Surrogate-model predictions

P-3m1 PdTe2(0001) on Fm-3m MgO(100)
functional: surrogate r²SCAN+rVV10
remark: this method failed a lab check: work of separation
separation work: 0.4 J/m^2

F-43m GaN(110) covered by Fm-3m Cu(100)
functional: surrogate r²SCAN+rVV10
remark: this method failed a lab check: work of separation
separation work: 1.9 J/m^2

Fm-3m Li3Sb(111) covered by Pm-3m NdCd(111)
functional: surrogate r²SCAN+rVV10
remark: this method failed a lab check: work of separation
separation work: 1.2 J/m^2

Pm-3m TiIr3(111) on P-3m1 SnS2(0001)
functional: surrogate r²SCAN+rVV10
remark: this method failed a lab check: work of separation
separation work: 2.1 J/m^2

Pnma NiGe(101) on Fmmm Rb2P3(111)
functional: surrogate r²SCAN+rVV10
remark: this method failed a lab check: work of separation
separation work: 1.3 J/m^2

Pnma Co2Si(100) on Pnma Ni2Si(100)
functional: surrogate r²SCAN+rVV10
separation work: 5.9 J/m^2

P-3m1 SrMg2Bi2(10-11) covered by P-3m1 Sb2Te(0001)
functional: surrogate r²SCAN+rVV10
remark: this method failed a lab check: work of separation
separation work: 0.3 J/m^2

Pna2_1 MgGeN2(100) covered by Cmcm YSi(001)
functional: surrogate r²SCAN+rVV10
remark: this method failed a lab check: work of separation
separation work: 2.4 J/m^2